A fitted model's guesses for materials that may not exist (not calculations):

At the ML-r2SCAN level, the calcium–silicon anti-site defect pair in Ba₂Ca₄Si₃O₁₂ (P2/c) (charge: 0) shows a defect formation energy E_form of a closely spaced antisite pair of 5.04 eV.
According to ML-r2SCAN+rVV10, C and Si on each other's sites in Mo2SiC3 (P-6m2) (charge: 0) has a defect formation energy E_form of a closely spaced antisite pair of 5.02 eV.